Approximate values from a learned model for possibly hypothetical materials (not simulated directly)

BL CoAs; ML-r²SCAN+rVV10 (remark: this method failed a lab check); work of separation 0.533 J/m²
FeCo(110) (Pm-3m)/Si₃Ge(210) (P-4m2) [diamond structure (310)] junction; ML-r²SCAN+rVV10 (remark: this method failed a lab check); work of separation 3.27 J/m²
Ir(111) bonded to SrO-terminated SrTiO₃(001); ML-r²SCAN+rVV10 with HSE06 band edges; electron barrier 1.84 eV
Cu(111) bonded to Sb₂O₃(100); ML-r²SCAN+rVV10 with HSE06 band edges; electron barrier 1.13 eV
Cs₂SrTe₂ in Ibam, at 300 K; ML-r²SCAN; isotopically pure lattice thermal conductivity 0.49 W/(m K)
ZrCr2 on AlGaSb2(110); ML-r²SCAN with HSE06 band edges (remark: this method failed a lab check); electron barrier 0.35 eV
La2Ag3BSe3S2 in Pm; ML-PBEsol; shear modulus 23.7 GPa
glassy Ge₀.₉₁Sr₀.₀₉OxNy (N/(N+O) = 0.4); ML-r²SCAN (remark: a learned potential made the glass); formation energy -1.51 eV/atom